Estimated by a model fitted to DFT

ZrO2 (P42/nmc), B migration by the interstitial mechanism, tetragonal, charge +1; ML-predicted r2SCAN; activation energy for migration 1.36 eV
NiSi, vacancy-mediated Cu_Si (V_Si partner), orthorhombic; estimated r2SCAN; hopping barrier for long-range diffusion 1.66 eV
alpha-GaN, N_i defect paired with the Na-on-Ga substitution at nearest-neighbour distance; ML-estimated HSE06; binding energy (positive if they attract) (between neutral defects) 3.63 eV
garnet Y3Al5O12, W_int, q = +2; surrogate r2SCAN; long-range migration barrier 1.36 eV
HfSiO4 (I41/amd), first-neighbour pair formed by the As-on-O substitution and Mg on the Hf sublattice; ML-predicted HSE06; fixed-charge binding energy for As_O(+3) + Mg_Hf(-2) → As_O–Mg_Hf(+1) 3.68 eV
Hf0.5Zr0.5O2 in hafnia's polar orthorhombic form, with Hf and Zr in alternate (001) planes, Sc-on-Hf substitution and the Ge-on-Hf substitution on neighbouring sites; estimated HSE06; energy lowering upon pairing, Ge_Hf(-2) + Sc_Hf(-1) → Ge_Hf–Sc_Hf(-3) -0.14 eV
polar orthorhombic HfO2, Mg on Hf's site next to interstitial O; ML-HSE06 (remark: shallow levels aren't counted); 0/-2 level relative to the VBM 1.66 eV
SiO2 (P3221), diffusing C interstitials with charge -2, α-quartz; estimated HSE06; rate-limiting migration barrier 1.99 eV
bixbyite In2O3, W-on-In substitution as a nearest neighbour of Li at a site normally held by In; ML-estimated HSE06; binding energy for E_F pinned at the conduction band's bottom 2.56 eV
c-BN, complex of carbon on the boron site and interstitial fluorine; ML-predicted HSE06; binding energy, neutral complex from neutral partners 5.25 eV
hexagonal La2O3, extra Cr atom between lattice sites and interstitial N on neighbouring sites; ML-estimated HSE06 (remark: shallow levels aren't counted); transition level above valence band (+4/+3) 1.55 eV
anatase TiO2 (I41/amd), Sc on the Ti sublattice and Ni at an interstitial site on neighbouring sites; ML-estimated HSE06 (remark: shallow levels aren't counted); 0/-1 level relative to the VBM 3.35 eV
silicon, Cu_i-K_i complex; ML-predicted HSE06 (remark: shallow levels aren't counted); ε(+2/+1) above the valence band maximum 0.64 eV
diamond (C), As at a site normally held by C and the N interstitial on neighbouring sites; estimated HSE06; pair binding energy for a Fermi level at the valence band's top -0.88 eV
wurtzite AlN (P63mc), Mn_Al-P_Al complex; surrogate HSE06; binding energy when E_F lies at mid-gap 1.31 eV
InGaZnO4 (P2/m), substitutional Ti on the Ga site with P on the Zn sublattice as its nearest neighbour, an ordered alloy; ML-estimated HSE06; complex binding energy for total charge +4 -0.69 eV
β-Ga2O3, Mg on the Ga sublattice next to Cd substituting for Ga; ML-estimated HSE06 (remark: shallow levels aren't counted); distance of the 0/-1 level below the conduction band 3.14 eV
GaAs (F-43m), Ta interstitial [0], zinc-blende; estimated r2SCAN; migration barrier 1.61 eV
α-Al2O3, Re on Al's site next to Ti on Al's site; ML-predicted HSE06; binding energy of the pair in charge state +5 -1.96 eV
CaF2 (Fm-3m), interstitial Zr atoms, q = +4, fluorite-type; ML-r2SCAN; energy barrier for diffusion (excluding formation) 3.02 eV
rhombohedral LaAlO3, In at a site normally held by La adjacent to substitutional Ga on the La site; ML-HSE06 (remark: shallow levels aren't counted); +2/+1 level relative to the VBM 0.23 eV
Si2N2O (Cmc21), 1NN complex of Si on the N sublattice with an empty Si lattice site; ML-HSE06 (remark: shallow levels aren't counted); -1/-2 ionization level above the VBM 4.09 eV
Ag (Fm-3m), vacancy-mediated tellurium diffusion, fcc, on Ag's site, paired with a vacancy of Ag; ML-r2SCAN; long-range migration barrier 0.6 eV
4H-SiC (P63mc), complex of a Ba atom occupying a C site and a vacant Si site; ML-HSE06; energy lowering upon pairing, Ba_C(0) + v_Si(-1) → Ba_C–v_Si(-1) 5.7 eV
C-type Sc2O3, hydrogen interstitial beside substitutional beryllium on the scandium sublattice; ML-HSE06; binding energy evaluated at the conduction band's bottom 0.07 eV
GaSb-I, P_Ga-Zr_Ga pair; ML-HSE06 (remark: shallow levels aren't counted); +3/+1 thermodynamic level below the CBM 0.64 eV
bulk 2H-WS2, Cu_W-Li_i complex; ML-estimated HSE06 (remark: shallow levels aren't counted); location of ε(0/-1) above the valence band edge 0.29 eV
3C-GaP, substitutional Be on the Ga sublattice paired with an O atom occupying a P site; surrogate HSE06 (remark: shallow levels aren't counted); ε(0/-2) − E_V 1.87 eV
wurtzite ZnO, N on O's site next to S on O's site; ML-estimated HSE06 (remark: shallow levels aren't counted); +1/0 charge-state transition energy above the VBM 0.9 eV
zinc-blende ZnSe (F-43m), gallium on the zinc site next to a sodium interstitial; ML-estimated HSE06; neutral binding energy 0.62 eV
rutile GeO2, K_Ge-Co_i pair; surrogate HSE06; binding energy of the pair in charge state 0 2.74 eV
zinc-blende SiGe, Co on the Ge sublattice directly beside Zn occupying one Si site, an ordered alloy; ML-predicted HSE06 (remark: shallow levels aren't counted); energy of the -1/-2 transition below the conduction band bottom 0.18 eV